Rough figures, taken from calculations and perturbed at random

According to approximate r2SCAN, interstitial Ni diffusion in GaN (P63mc) (wurtzite, charge 0) has an activation energy for migration (within the (0 0 1) plane) of 0.79 eV.